Machine-learning estimates for known or invented materials (not simulated directly)

[ML-DFT-r2SCAN] Mg4InFeO7 [P63/mmc]: orientation-averaged linear expansion coefficient α(300 K) = 6 ×10⁻⁶ K⁻¹
[ML-r2SCAN+U] Ag15Hg2Al15O32 [P1]: effective mass of a hole (m*h) = 6 m0
[ML-r2SCAN+D3] amorphous Ge26Si16Te58 (remark: a learned potential made the glass): ΔEf = 0.1 eV atom⁻¹
[ML-DFT-r2SCAN] Ni4Pt4Cu [I4/mmm]: intrinsic resistivity at 300 K = 6 μΩ·cm
[ML-DFT-r2SCAN] MoB in contact with 4H-SiC (0001): interface energy per unit area = 2.4 J/m^2
[ML-DFT-r2SCAN] magnesium cadmium selenide Mg4CdSe5 [Cmc2_1, No. 36]: me* = 0.22 m0
[an ML model of a dielectric-dependent hybrid with spin–orbit coupling] junction between LaScO3 and Y0.5La0.5ScO3 on a (001) LSAT substrate (remark: this method failed a lab check): conduction-band offset (second layer minus the first layer) = 0.1 eV
[ML-r2SCAN+rVV10] amorphous 16.3Ta2O5-31.4ZrO2-27.9HfO2-24.4GeO2 (mol%) (remark: a learned potential made the glass): density ρ = 6.8 g/cm3